Surrogate-model predictions

monoclinic HfO2, extra, interstitial oxygen atom beside a Mg_Hf substitution by estimated HSE06 (remark: shallow levels aren't counted) → position of the -2/-4 level above the VBM 3.04 eV